Estimates from a network trained on simulations for materials that may not exist (not first-principles results):

[ML-DFT (r2SCAN)] tetragonal SrPd₂Bi₂ in P4/nmm, (112) slab: vacuum work function = 3.91 eV
[ML-DFT (r2SCAN)] cubic Y₂BO₃N in Pa3̄: rigidity modulus = 67 GPa
[ML-r²SCAN+rVV10 with HSE06 band edges] WN(0001)/SrCu₂O₂(100) stack (remark: this method failed a lab check): φBn = 1.40 eV
[ML-r²SCAN+U and HSE06] monoclinic Co(VO)₂(PO₄)₂ in P2₁/c: total (electronic + ionic) dielectric constant = 9.0
[ML-r²SCAN+rVV10] bilayer NbReTe4 (remark: this method failed a lab check): separation work = 0.347 J/m²
[ML-r²SCAN+rVV10] InSb in P4/nmm, (001) surface: vacuum work function = 4.80 eV
[ML-DFT (r2SCAN)] monoclinic LaMoO₄Br in Pc: rigidity modulus = 26.9 GPa
[ML-r²SCAN+U] Mg4FeNi6Pb2O15 in Cmcm: predicted Eg = 0.28 eV
[ML-r²SCAN+rVV10] melt-quenched amorphous ZrO₂/Lu₂O₃/Ta₂O₅-doped HfO₂ (8.7 mol% ZrO₂, 6 mol% Lu₂O₃ and 3.3 mol% Ta₂O₅) (remark: a learned potential made the glass): per-atom formation energy = -3.70 eV/atom
[ML-r²SCAN+U] PbMgFe2O6 in R3 (remark: without LO-TO splitting): maximum zone-center phonon frequency (no LO-TO splitting) = 618 cm⁻¹
[ML-r²SCAN+rVV10 with HSE06 band edges] Ru(0001) deposited on spinel-type MgGa₂O₄(001): φBn = 1.62 eV
[an ML model of a dielectric-dependent hybrid + SOC] β-Al0.5In0.25Ga1.25O3/β-AlGaO3 on β-Al0.25Ga1.75O3(−201) (remark: this method failed a lab check): conduction band offset ΔEc (positive if lower in β-Al₀.₅In₀.₂₅Ga₁.₂₅O₃) = 0.58 eV